Approximate values: calculated results with some random noise added.

Q: What is the approximate HSE trap depth E_c − E_t (−/2−) for the C_N–v_N center in Si2N2O (Cmc21) (remark: C_N–v_N can rearrange into a lower defect)? A: about 1.62 eV.
The predicted transfer energy from bulk Si to bulk Si0.75Ge0.25 for the Si0.75Ge0.25/Si(110) heterostructure with an interfacial Ge or Si atom replaced by Sn (1.19×10¹⁴ per cm²) (remark: the alloy is an ordered stand-in), using approximate HSE, is 0.1 eV.
Approximate HSE predicts the donor ionization energy (+/0) for the C_N–Ge_Si center in β-Si3N4 (P63/m) to be about 4.38 eV.
The approximate r²SCAN partitioning energy (bulk In0.5Al0.5As minus bulk In0.5Ga0.5As) for Sn replacing Al, Ga or In at the interface of In0.5Al0.5As grown on (001) In0.5Ga0.5As (1.44×10¹⁴ per cm²) is 0.18 eV.
Note on the Zr_Hf–O_i center in monoclinic HfO2 (P21/c): binding energy (positive if bound) for Zr_Hf^{0} + O_i^{2+} → (Zr_Hf-O_i)^{2+} with approximate PBE0 is 0.52 eV.
Here the trap depth E_c − E_t (0/−) for the Mn_Ga–P_N center in wurtzite GaN is given by approximate HSE as about 0.35 eV.
Approximate HSE binding energy (positive if bound) for neutral defects for the O_N–v_N center in 2H-AlN: 0.94 eV.
The relative energy when substituting for As in the first Al0.25Ga0.75As atomic layer (main interface site = 0) for substitutional Bi on the As site at the Al0.25Ga0.75As/GaAs(001) interface (1.56×10¹⁴ per cm²), according to approximate r²SCAN, is 0.06 eV.
The approximate r²SCAN number for the binding energy (positive if bound) for F_i^{-} + H_i^{+} → (F_i-H_i)^{0} of the F_i–H_i center in baddeleyite-type HfO2 (remark: F_i–H_i can rearrange into a lower defect; F_i can rearrange into a lower defect) is 0.35 eV.
With the approximate PBE0 functional, the trap level E_t − E_v (+/0) for the Ga_Mg–v_Mg center in rock salt MgO works out to about 0.7 eV.
The table lists the approximate PBE0 binding energy (positive if bound) for Mg_Zn^{0} + v_Zn^{2-} → (Mg_Zn-v_Zn)^{2-} for the Mg_Zn–v_Zn center in InGaZnO4 (P2/m, an ordered alloy) as about 0.6 eV.
Entry for the Hf_Zr–F_i center in monoclinic ZrO2 (P21/c) (remark: Hf_Zr–F_i(+1) can rearrange into a lower defect; Hf_Zr–F_i can rearrange into a lower defect): approximate HSE donor ionization energy (+/0) = about 4.5 eV.
Method: approximate r²SCAN; property: metastable trap level E_t − E_v (−/2−); structure: the C_Si–O_i center in β-Si3N4 (remark: C_Si–O_i can rearrange into a lower defect); value: 1.43 eV.
Turning to calcium diffusing interstitially in corundum Al2O3 (R-3c, 2+ charge state), the approximate r²SCAN E_mig for 3D diffusion amounts to about 2.86 eV.
According to approximate r²SCAN, the ΔE_seg (deepest site) for Hg solute in hcp Co at 500 K equals -0.73 eV.
